## film of BN (110) [F-43m] on LuVO₄ (110) [I4₁/amd]
ML-r²SCAN+rVV10 with HSE06 band edges results
valence offset (film less substrate): 1.96 eV